Neural-network predictions

compound, symmetry, functional, "estimated direct gap E_g,dir with spin-orbit coupling included [eV]"
Hf2N2O, P63/mmc, ML-HSE06 hybrid DFT, 3.25
Rb2U3O8(IO3)4, P-1, ML-HSE06 hybrid DFT, 3.66
Cs2CeBr2Cl4, C2/m, ML-HSE06 hybrid DFT, 2.84
K3Cd4In5Se11S2, Aea2, ML-HSE06 hybrid DFT, 2.23